Estimates for ideal, clean interfaces

formula & theory & remark & work of separation [J/m²] \\
\hline
orthorhombic PtSi(011) grown on orthorhombic PbO(100) & ML-estimated r2SCAN+rVV10 & this method failed a lab check: work of separation & 0.49 \\
P6/mmm SrPd5(0001) on Pnma YAlO3(110) & ML-estimated r2SCAN+rVV10 & this method failed a lab check: work of separation & 1.42 \\
tetragonal PdHg(111) grown on cubic YSe(100) & ML-estimated r2SCAN+rVV10 & - & 1.92 \\
cubic BaZrO₃(100) grown on orthorhombic Ba₃P₄(110) & ML-estimated r2SCAN+rVV10 & - & 1.03 \\
hexagonal Co(101̄1) grown on rock-salt NbN(100) & ML-estimated r2SCAN+rVV10 & - & 2.86 \\
pyrochlore Bi₂Ru₂O₇(111) grown on cubic ZrO₂(111) & ML-estimated r2SCAN+rVV10 & this method failed a lab check: work of separation & 2.15 \\
orthorhombic PtSi(101) grown on hexagonal CdSe(101̄0) & ML-estimated r2SCAN+rVV10 & this method failed a lab check: work of separation & 1 \\
1:2 ordered perovskite Ba₃MgNb₂O₉(112̄0) grown on double perovskite Ca₃WO₆(101̄) & ML-estimated r2SCAN+rVV10 & - & 1.69 \\
tetragonal Hf₃Ge(110) grown on orthorhombic Ru₄Si₃(001) & ML-estimated r2SCAN+rVV10 & - & 4.85 \\
cubic Co₂MnSi(111) grown on β-Co(110) & ML-estimated r2SCAN+rVV10 & - & 5.05 \\
body-centered tetragonal Pa(110) grown on hexagonal MoN(112̄0) & ML-estimated r2SCAN+rVV10 & - & 4.88 \\
hexagonal AlB₂(0001) grown on cubic ZrB₁₂(110) & ML-estimated r2SCAN+rVV10 & - & 3.06 \\
film of Hf(0001) on PbF₂(111) & ML-estimated r2SCAN+rVV10 & this method failed a lab check: a work of adhesion's change between two substrates & 2.48 \\
cubic CoGa(110) grown on hexagonal NbB₂(0001) & ML-estimated r2SCAN+rVV10 & - & 4.67 \\
R-3m Bi4Se3(0001) on P63/mmc Ta4AlC3(0001) & ML-estimated r2SCAN+rVV10 & - & 2.6 \\
rhombohedral B₁₃C₂(011̄2) grown on bct In(101) & ML-estimated r2SCAN+rVV10 & - & 2.23 \\